Estimates for ideal, clean interfaces

ML-estimated r2SCAN+rVV10 gives Fddd TiGe2(010) on I4/mcm Ta5Ge3(110) an interfacial work of separation of 3.49 J m-2.